Estimates from a network trained on simulations for real and hypothetical materials (not calculations):

We ran ML-r2SCAN on Ba2GeIn2PRu4 [Pmma, No. 51] and found that its G is 34.2 GPa.
When cubic TaC(100)/tetragonal La2O2Te(101), fit 2 is calculated with ML-r²SCAN+rVV10 with HSE06 band edges (remark: this method failed a lab check), the Schottky barrier height for electrons is 1.79 eV.